Calculated results with some random noise added

Q: What does approximate HSE06 give for Au on Si's site next to B on Si's site in diamond cubic Si (space group Fd-3m) (remark: at or just beyond a band edge in HSE06)?
A: The ε(2+/+) − Ev is -0.04 eV.

Q: What does approximate HSE06 give for Al on Ga's site next to interstitial F in wurtzite GaN (space group P63mc) (remark: Al_Ga–F_i can rearrange into a lower defect; F_i can rearrange into a lower defect)?
A: The Eb for (Al_Ga-Fᵢ)⁺ from Al_Ga⁰ + Fᵢ⁺ (energy released on pairing) is 0.08 eV.

Task: estimate the approximate HSE06 result for the S_O-Fe_Ga associate in beta-Ga₂O₃.
Answer: Eb for Fermi level in the middle of the gap (energy released on pairing) 0.03 eV

Task: estimate the approximate HSE06 result for F on O's site next to interstitial F in InGaZnO4 (space group P2/m) (an ordered alloy) (remark: F_i can rearrange into a lower defect).
Answer: Eb for Fermi level at the valence band maximum (energy released on pairing) -0.25 eV

Task: estimate the approximate HSE06 result for the Sn_C-O_C associate in C (space group Fd3̄m).
Answer: Eb for (O_C-Sn_C)⁻ from O_C⁻ + Sn_C⁰ (energy released on pairing) 4.12 eV

Q: What does approximate HSE06 give for the La_Al-Cl_O associate in alpha-Al₂O₃?
A: The Eb for (Cl_O-La_Al)²⁺ from Cl_O⁺ + La_Al⁺ (energy released on pairing) is 0.45 eV.

Q: What does approximate HSE06 give for Cl on S's site next to Cl on S's site in 2H-MoS2 (space group P63/mmc)?
A: The Ec − ε(+/0) is 0.75 eV.

Task: estimate the approximate HSE06 result for the Cᵢ-As_Si associate in 4H-SiC.
Answer: Eb for (As_Si-Cᵢ)⁰ from As_Si⁺ + Cᵢ⁻ (energy released on pairing) 0.45 eV

Task: estimate the approximate HSE06 result for the Ta_Hf-Sc_Hf associate in ferroelectric orthorhombic HfO₂ (remark: some electrons of Sc_Hf–Ta_Hf(-6) may be the host's own; Sc_Hf–Ta_Hf(-6) may not be converged; some electrons of Ta_Hf(-5) may be the host's own; Ta_Hf(-5) may not be converged).
Answer: Eb for (Sc_Hf-Ta_Hf)⁶⁻ from Sc_Hf⁻ + Ta_Hf⁵⁻ (energy released on pairing) -0.84 eV

Task: estimate the approximate r2SCAN result for Fᵢ migration in InP (space group F4̄3m) (zinc-blende, q=-1).
Answer: Em (3D) 1.47 eV

Q: What does approximate r2SCAN give for Agᵢ migration in BN (space group F4̄3m) (zinc-blende, q=0, unpaired electrons: 1)?
A: The Em (3D) is 3.02 eV.

Task: estimate the approximate HSE06 result for the Sn_Ge-B_Ge associate in zinc-blende Si₀.₅Ge₀.₅ (ordered arrangement of the alloy atoms) (remark: B_Ge–Sn_Ge(-1) can rearrange into a lower defect; Sn_Ge(0) can rearrange into a lower defect).
Answer: Eb for Fermi level at the conduction band minimum (energy released on pairing) -0.15 eV

Q: What does approximate HSE06 give for the Vac_O-Ca_Zr associate in monoclinic ZrO₂ (remark: the host may rearrange around Ca_Zr(0))?
A: The Eb for neutral defects (energy released on pairing) is 6.8 eV.

Task: estimate the approximate HSE06 result for Siᵢ migration in ZnSe (space group F4̄3m) (zinc-blende, q=0).
Answer: Em (3D) 0.41 eV

Q: What does approximate HSE06 give for F on O's site next to Ti on Hf's site in HfZrO4 (space group Pc) (an ordered alloy)?
A: The Eb for (F_O-Ti_Hf)⁰ from F_O⁺ + Ti_Hf⁻ (energy released on pairing) is 0.61 eV.

Q: What does approximate HSE06 give for the Vac_In-Si_In associate in c-In₂O₃ (remark: the host may rearrange around Si_In–v_In(+2); the host may rearrange around Si_In–v_In(+1))?
A: The Ec − ε(2+/+) is 1.53 eV.

Q: What does approximate HSE06 give for O on P's site next to a vacancy of Ga in zinc-blende GaP (space group F-43m) (remark: v_Ga can rearrange into a lower defect)?
A: The Eb for (O_P-Vac_Ga)²⁻ from O_P⁺ + Vac_Ga³⁻ (energy released on pairing) is 2.74 eV.

Q: What does approximate HSE06 give for the B_Si-Al_Si associate in quartz (SiO₂) (space group P3₂21) (remark: the host may rearrange around Al_Si–B_Si(0))?
A: The Eb for (Al_Si-B_Si)⁰ from Al_Si⁰ + B_Si⁰ (energy released on pairing) is 1.18 eV.

Q: What does approximate HSE06 give for the Fᵢ-Sb_Ge associate in Ge-I?
A: The Eb for (Sb_Ge-Fᵢ)⁰ from Sb_Ge⁺ + Fᵢ⁻ (energy released on pairing) is 0.91 eV.

Task: estimate the approximate HSE06 result for Na on Sr's site next to Na on Sr's site in tetragonal SrTiO3 (space group I4/mcm) (remark: sensitive to the host's soft mode; the perfect host can distort, which the reference lacks).
Answer: Eb for Fermi level at the conduction band minimum (energy released on pairing) -0.3 eV

Task: estimate the approximate r2SCAN result for Nᵢ migration in La₂O₃ (space group P3̄m1) (hexagonal, q=-3).
Answer: Em in the (0 0 1) plane 0.64 eV

Task: estimate the approximate HSE06 result for the Zn_Al-Si_Al associate in 2H-AlN.
Answer: Eb for neutral defects (energy released on pairing) 5.29 eV

Task: estimate the approximate r2SCAN result for Heᵢ migration in HfSiO₄ (space group I4₁/amd) (zircon-type, q=0).
Answer: Em along [0 0 1] 0.41 eV

Q: What does approximate HSE06 give for N on O's site next to interstitial Zn in wurtzite ZnO (space group P63mc) (remark: the host may rearrange around N_O(+3))?
A: The Eb for Fermi level at the valence band maximum (energy released on pairing) is -1.04 eV.